These calculated values have been blurred a little, so none is exact

polar orthorhombic HfO2, nearest-neighbor pair of Ti at a Hf site and a Sr atom occupying a Hf site by approximate HSE06 => transition level above valence band (-3/-4) 5.87 eV
InGaAs2 (P-4m2), B_i, q = +1, ordered zinc-blende by approximate HSE06 => migration barrier (within the (0 0 1) plane) 1.33 eV
Si-I, Bi substituting for Si paired with a Zn_Si substitution by approximate HSE06 => transition level above valence band (0/-1) 0.52 eV
β-Ga2O3 (C2/m), one N atom in place of a host O atom adjacent to the Ge-on-Ga substitution by approximate HSE06 => distance of the +2/+1 level below the conduction band 3.35 eV
SnO2, Br interstitial [+1], rutile by approximate HSE06 => diffusion barrier (along [0 0 1]) 0.34 eV
cubic GaAs, As-on-Ga substitution directly beside the B-on-Ga substitution by approximate HSE06 => thermodynamic charge transition level (+1/0) from the valence band 0.61 eV
HfSiO4 (I41/amd), nearest-neighbor pair of Ti at a Hf site and F substituting for O by approximate HSE06 (remark: the host may rearrange around F_O(-1)) => energy gain upon F_O(-1) + Ti_Hf(-2) → F_O–Ti_Hf(-3) -0.94 eV
Hf0.5Zr0.5O2 in hafnia's polar orthorhombic form, with Hf and Zr in alternate (001) planes, W substituting for Hf immediately neighbouring substitutional C on the O site by approximate HSE06 (remark: some electrons of C_O–W_Hf(-4) may be the host's own) => association energy for C_O(-2) + W_Hf(-2) → C_O–W_Hf(-4) 0.45 eV